Estimates, from a fitted model

Columns: ML-estimated high-frequency dielectric constant; ML-estimated band gap [eV]
Cr0.59Mn0.41S is 9 1.40
Cs2BaFeF6 is 2.3 3.67
LiYb₇Cd₃As₄S₂₄ is 6.2 1.94
Ag₂SrSnSe₄ is 7.5 1.23
MnSiF₆ (manganese fluosilicate) is 1.9 7.69
Rb₂Cd₂Se₃O₁₂ is 2.8 4.14
Nd₂TbFeO₅Br₂ is 4.4 2.06
Nd2Ti2S7 is 10 0.82
CsCl₀.₉₄I₀.₀₆ is 2.6 7.66
SCl4 is 3.7 3.26
CdSm2S4 is 5.6 2.40
LiCu₀.₃₃Ga₀.₆₇Br₄ is 3.3 2.60
ZnIn₂Te₀.₄Se₃.₆ is 6.7 1.78
Sm₂CuS₄ (I4/mmm, no. 139) is 7.9 1.62
Sr2Mg2Al12O22 is 2.6 6.60
Pb3BaTa2O9 is 5.7 3.34
Zn₀.₉Cd₀.₁S (Pbca, no. 61) is 5.1 3.37
Rb0.25K0.75SmO2 is 3.4 5.14
NiCu₃Ti₄O₁₂ is 5.6 2.10
Al₀.₉In₀.₁N is 4.3 4.96
Ga₀.₇₂In₀.₂₈N is 5.4 2.38
Cs₃FeO₃ is 3.5 2.42
Ca₀.₂Fe₀.₈O is 5.8 1.21
CaHf₄Co₃O₁₂ is 4.4 2.90
BrCd is 4.7 2.69
Sr1.83Mg0.1Nb1.9O6.39 is 4.3 3.88
CsRb₃Ge₃BrCl₉ is 3.2 3.49
W₀.₈Mo₀.₂Se₂ is 13 1.61
Ag3As0.11Sb0.89Se3 is 10 1.68
Cu2ZnSnS0.25Se3.75 is 9 1.03
Ge₂Bi₂Te₄Se is 33 0.39
CaCr₂H₆O₇ is 3.4 3.16